Surrogate-model predictions

{"compound": "HfO2", "space_group": "Pca21", "system": "C on O's site next to interstitial Fe", "method": "ML-DFT-HSE06", "remark": "shallow levels aren't counted", "transition level above valence band (+2/+1) [eV]": 2.76}
{"compound": "wurtzite GaN", "space_group": "P63mc", "system": "Ca on Ga's site next to interstitial Co", "method": "ML-DFT-HSE06", "remark": "shallow levels aren't counted", "transition level below conduction band (+1/0) [eV]": 1.25}